Surrogate-model predictions

At the estimated r2SCAN level, the 0 state of Ti_Zn bound to a nearest-neighbour Zn vacancy in ZnTe (zinc-blende) shows a migration barrier of 1.41 eV.

According to ML-predicted HSE06, a complex of interstitial copper and interstitial iron in diamond cubic Si (Fd-3m) has a binding energy of the +1 complex of 0.31 eV.